These calculated values have been blurred a little, so none is exact

Calculations on Y on Hf's site next to interstitial F in monoclinic HfO2 (P21/c) with approximate HSE06 (remark: the host may rearrange around Y_Hf–F_i(-1); Y_Hf–F_i can rearrange into a lower defect) yield a (1-/2-) thermodynamic transition level above the valence band edge of 1.7 eV.

With approximate HSE06, we obtain for a H–P defect pair (H_i–P_Si) in 3C-silicon carbide a binding energy (isolated defects minus complex) for EF at midgap of 0.16 eV.